A neutral vacancy on the Ti sublattice (VTi) in Zr2TiZnGaFe2 (Cm) (Ti-rich chemical potentials) was studied in ML-DFT (r2SCAN), where its formation energy equals 2.58 eV.

Within ML-DFT (r2SCAN), a neutral vacancy on the Ag sublattice (VAg) in Ag4InGa (Cmcm) (Ag-rich chemical potentials) is found to have a formation energy of 0.38 eV.

Within ML-DFT (r2SCAN), a neutral vacancy on the Si sublattice (VSi) in Sr2CaSi2O7 (P-421m) (Si-rich chemical potentials) is found to have a formation energy of 12.39 eV.

A neutral vacancy on the Te sublattice (VTe) in Ba4Sn2Te4SeS3 (P21/m) (Te-rich chemical potentials) was studied in ML-r2SCAN+rVV10, where its formation energy equals 0.98 eV.

Within ML-hybrid DFT (HSE06), a neutral vacancy on the O sublattice (VO) in CaTi(SO4)3 (R3c) (O-rich chemical potentials) is found to have a formation energy of 2.10 eV.

A neutral vacancy on the Ru sublattice (VRu) in LiRuSn4 (I4/mcm) (Ru-rich chemical potentials) was studied in ML-DFT (r2SCAN), where its formation energy equals 2.08 eV.

A neutral Cu vacancy in Au2CuPTe4 (I-4) (Cu-rich) was studied in ML-r2SCAN+rVV10, where its formation energy equals 0.09 eV.

Within ML-r2SCAN+U, a neutral vacancy on the O sublattice (VO) in Ca2Ti6O13 (C2/m) (O-rich chemical potentials) is found to have a formation energy of 5.87 eV.

Within ML-r2SCAN+rVV10, a neutral vacancy on the Sb sublattice (VSb) in YSb3S6 (P21/m) (Sb-rich chemical potentials) is found to have a formation energy of 1.99 eV.

Within ML-r2SCAN+rVV10, a neutral vacancy on the Bi sublattice (VBi) in KAgBi (P4/nmm) (Bi-rich chemical potentials) is found to have a formation energy of 0.96 eV.

A neutral vacancy (VBi) in bismuth (R-3m) (Bi-rich chemical potentials) was studied in ML-r2SCAN+rVV10, where its formation energy equals 1.38 eV.

Within ML-DFT (r2SCAN), a neutral vacancy on the O sublattice (VO) in ScInO3 (Ibca) (O-rich chemical potentials) is found to have a formation energy of 4.74 eV.

A neutral vacancy on the O sublattice (VO) in CuFeInO4 (Cm) (O-rich chemical potentials) was studied in ML-r2SCAN+U, where its formation energy equals 2.83 eV.

Within ML-DFT (r2SCAN), a neutral vacancy on the Li sublattice (VLi) in LiMg2Ga2AgTe6 (C2221) (Li-rich chemical potentials) is found to have a formation energy of 2.36 eV.

A neutral vacancy on the O sublattice (VO) in Zn2OS (I-42d) (O-rich chemical potentials) was studied in ML-DFT (r2SCAN), where its formation energy equals 4.36 eV.

A neutral vacancy on the B sublattice (VB) in Li2B3O4N (Cmc21) (B-rich chemical potentials) was studied in ML-DFT (r2SCAN), where its formation energy equals 8.63 eV.

Within ML-DFT (r2SCAN), a neutral vacancy on the Mg sublattice (VMg) in Sc2Mg2Fe (I4/mmm) (Mg-rich chemical potentials) is found to have a formation energy of 0.96 eV.

Within ML-DFT (r2SCAN), a neutral vacancy (VCa) in calcium (P6/mmm) (Ca-rich chemical potentials) is found to have a formation energy of 1.12 eV.

Within ML-DFT (r2SCAN), a neutral vacancy on the Al sublattice (VAl) in Ag3Sc2AlS6 (I-4) (Al-rich chemical potentials) is found to have a formation energy of 5.84 eV.

Within ML-DFT (r2SCAN), a neutral vacancy on the Au sublattice (VAu) in Sr3Au14 (P21/c) (Au-rich chemical potentials) is found to have a formation energy of 0.38 eV.

A neutral vacancy on the Ag sublattice (VAg) in SrAgCuSe2 (C2/m) (Ag-rich chemical potentials) was studied in ML-DFT (r2SCAN), where its formation energy equals 0.06 eV.

Within ML-r2SCAN+rVV10, a neutral In vacancy in Li2In2TeS3 (C2) (In-rich) is found to have a formation energy of 4.26 eV.

A neutral vacancy on the N sublattice (VN) in Ba5Hf2N6 (P-1) (N-rich chemical potentials) was studied in ML-DFT (r2SCAN), where its formation energy equals 3.03 eV.

A neutral vacancy on the S sublattice (VS) in LiZn2BS4 (I-42m) (S-rich chemical potentials) was studied in ML-DFT (r2SCAN), where its formation energy equals 3.80 eV.